Surrogate-model predictions for known or invented materials (not calculations).

Crystal & Symmetry & Method & Localised surface plasmon Q factor (−ε$_1$/ε$_2$) for 633 nm light \\
\hline
Ba3TiZnNi3Sb2 & I23 & ML-r2SCAN+rVV10 & 0.03 \\
Ag$_4$PtS$_4$ & I-42m & ML-r2SCAN meta-GGA & 0.23 \\
Mg$_5$Pt$_4$Ni & P4/mmm & ML-r2SCAN meta-GGA & 0.62 \\
AuPdSn$_2$ & Pmc2$_1$ & ML-r2SCAN meta-GGA & 0.59 \\